ML estimates for materials that may not exist:

ML-r²SCAN+rVV10 run on palladium disulfide monolayer contacted by copper(111) finished: unrelaxed work of separation W_sep = 1.29 J/m²
ML-r²SCAN+rVV10 run on tungsten diselenide monolayer contacted by antimony(0001) finished: unrelaxed work of separation W_sep = 0.26 J/m²
ML-r²SCAN+rVV10 run on tungsten diselenide monolayer contacted by dicalcium nitride finished: unrelaxed work of separation W_sep = 1.44 J/m²
ML-r²SCAN+rVV10 run on zirconium diselenide monolayer contacted by tungsten disilicide (110) finished: unrelaxed work of separation W_sep = 0.95 J/m²
ML-r²SCAN+rVV10 run on lead iodide monolayer contacted by Nb2CS2 finished: unrelaxed work of separation W_sep = 0.21 J/m²
ML-r²SCAN+rVV10 run on hafnium diselenide monolayer contacted by nickel ditelluride finished: unrelaxed work of separation W_sep = 0.28 J/m²
ML-r²SCAN+rVV10 run on bismuth oxybromide monolayer contacted by Cu3Au(111) finished: unrelaxed work of separation W_sep = 0.41 J/m²
ML-r²SCAN+rVV10 run on monolayer SnSe2 on TaSe2 finished: unrelaxed work of separation W_sep = 0.24 J/m²